Output of a DFT surrogate for real and hypothetical materials

Rb2PuF4Cl2 in P-4m2 by ML-r2SCAN+U -> predicted band gap 2.2 eV
Ag3VO4 in P-43n, V and Ag on each other's sites, charge: 0 by ML-DFT-r2SCAN -> energy to exchange two nearby atoms 4.1 eV
two-layer SnI4O12 slab by ML-r2SCAN+rVV10 (remark: this method failed a lab check) -> work of separation 0.73 J/m²
Pt3Re electrode on amorphous HfO2 by ML-DFT-r2SCAN (remark: a learned potential made the glass) -> unrelaxed work of separation 1.7 J/m²
I-42d ZnGeP2(110) on P-3m1 SnS2(0001) by ML-r2SCAN+rVV10 with HSE06 band edges -> valence offset (film less substrate) 1.4 eV
nickel ruthenium rhodium selenide NiRuRh10Se16 in R-3m by ML-DFT-r2SCAN -> predicted band gap 0.0 eV
Cd0.375Mg0.625S0.125Te0.875/MgTe heterojunction on a (001) CdTe substrate by ML-HSE06 with spin–orbit coupling (remark: this method failed a lab check) -> electron barrier from the first layer into the second 0.6 eV
In in Cu at 500 K by ML-DFT-r2SCAN -> free energy of segregation to grain boundaries -0.6 eV